# Predictions of a model fitted to DFT for known or invented materials

BaPd2Se4 (001) (P2_1/m), from the bulk band edges; ML-r²SCAN+rVV10; ionization potential (IP): 3.37 eV
Ba3AlSb3 (201) (Cmce), from the bulk band edges; ML-r²SCAN+rVV10; ionization potential (IP): 3.31 eV
Ag2Co3(Ta2O7)2 (001) (P-1), from the bulk band edges; ML-HSE06; ionization potential (IP): 6.14 eV
AgInO2 (11-20) (R-3m), from the bulk band edges; ML-HSE06; ionization potential (IP): 5.71 eV
RbO2 (101) (Pnnm), from the bulk band edges; ML-r2SCAN; ionization potential (IP): 3.56 eV
Hg2GeS4 (Pnma), (121) surface, from the bulk band edges; ML-HSE06; ionization potential (IP): 6.80 eV
CsMgP (104) (P4/nmm), from the bulk band edges; ML-r2SCAN; ionization potential (IP): 2.89 eV
Ba2CaSb2 (010) (P2_1/c), from the bulk band edges; ML-HSE06; ionization potential (IP): 3.44 eV